Machine-learning estimates, not calculations

compound & method & remark & work of separation [J m⁻²] \\
\hline
Tl(0001) on Al-ended Ti2AlN(0001) (211 MAX structure) & ML-predicted r2SCAN+rVV10 & this method has passed no lab check, and failed one on pairs that react & 1.19 \\
film of body-centered cubic Ra (110) on A15 Cr3Si (110) & ML-predicted r2SCAN+rVV10 & - & 1.85 \\
film of face-centered cubic Al (111) on 3C-Ag (110) & ML-predicted r2SCAN+rVV10 & - & 1.84 \\
film of monoclinic Gd3BiO3 (100) on cubic GaP (100) & ML-predicted r2SCAN+rVV10 & - & 1.11 \\